Machine-learning estimates for materials that may not exist (not first-principles results).

When the Ba$_{0.5}$Sr$_{0.5}$Hf$_{0.25}$Ti$_{0.75}$O$_3$/La$_{0.5}$Y$_{0.5}$Al$_{0.25}$Sc$_{0.75}$O$_3$ heterojunction, pseudomorphic on PbSnO$_3$(001) is calculated with an ML model of a dielectric-dependent hybrid + spin-orbit coupling (remark: this method failed a lab check), the hole barrier from the first layer into the second is 0.2 eV. We ran ML-r2SCAN+rVV10 on amorphous Ge40Sb26S19Te15 (remark: a learned potential made the glass) and found that its density is 5.1 g/cm³. When C$_5$H$_{11}$GdO$_8$ (I4$_1$md, tetragonal) is calculated with ML-r2SCAN+rVV10, the bulk modulus is 33 GPa. We ran ML-DFT (r2SCAN) on an YTi$_2$TaO$_8$(10-1) slab (C2/m, monoclinic) and found that its ionization potential is 7.4 eV. We ran ML-DFT (r2SCAN) on a dilute solid solution of gallium in Mn (Fm-3m, cubic) and found that its heat of solution from its element is -0.6 eV. We ran ML-hybrid DFT (HSE06) on HgAs$_2$Se$_4$ (P-42m, tetragonal) and found that its electronic permittivity is 9. When Ti$_2$Te$_3$O (P-3m1, trigonal) is calculated with ML-r2SCAN+rVV10, the bulk modulus is 35 GPa. We ran ML-r2SCAN+rVV10 on amorphous Si85B15 at 2.244 g/cm³ (remark: a learned potential made the glass) and found that its formation energy is 0.3 eV/atom. We ran ML-DFT (r2SCAN) on Ti$_9$Ni$_4$Mo$_7$ (P-6m2, hexagonal) and found that its shear modulus is 58 GPa. When CdBe$_3$Te$_4$ (I-42m, tetragonal) is calculated with ML-DFT (r2SCAN), the mean linear thermal expansion at 300 K is 9 ppm/K. When glassy ZrO$_{1.66}$N$_{0.23}$ is calculated with ML-r2SCAN+rVV10 (remark: a learned potential made the glass), the Young's modulus is 144 GPa. When SrZr0.5Ti0.5O3/SrHfO3 on Sr0.5Ca0.5SnO3(001) is calculated with an ML model of a dielectric-dependent hybrid + spin-orbit coupling (remark: this method failed a lab check), the hole barrier from the first layer into the second is 0.3 eV.